Estimates, from a fitted model

# ML-estimated band gap energy [electron volts]; ML-estimated ΔH_f [eV per atom]; ML-estimated volume per atom [Å³]; ML-estimated shear modulus [GPa]
TlCuHfSe2.82S0.18, 0.91, -0.9, 23.4, 22.2
Gd4Se3O4, 1.81, -3.0, 18.76, 37.4
Nb2SnTe4, 0.17, -0.54, 27.4, 30.7
cerium oxyfluoride, 3.10, -4.1, 15.42, 54
Ba3Co3As2O11, 2.82, -2.2, 14.88, 35.0
Ba8Lu4Zn3Te17, 1.44, -1.6, 34.1, 18.8
Ge0.25Si0.75Te, 1.03, -0.18, 28.0, 15.9
Ag0.0768Cu1.8432O0.78N0.3 [No. 224], 2.03, -0.30, 12.75, 19.7
MoS0.22Se1.78, 1.56, -0.80, 19.83, 35.0
Ga3CoSe5, 1.88, -0.66, 23.4, 24.8
BiI0.97Br0.03O, 1.75, -1.0, 24.4, 19.6
Rh3Bi(PbO4)3, 0.75, -1.0, 12.60, 56
Cd0.8In2.1Ag0.095Cu0.005Te4, 1.00, -0.42, 34.4, 14.0
Ag2CdNa0.01Sn0.99S4, 1.84, -0.43, 24.3, 14.9
NaCe0.8Pr0.2Se2, 2.09, -1.9, 27.5, 21.2
C2Mn2O7, 2.86, -1.8, 10.27, 40.5